1. HfN deposited on N-terminated diamond (001): ML-r2SCAN with HSE06 band edges (remark: this method failed a lab check) electron barrier height 3.6 eV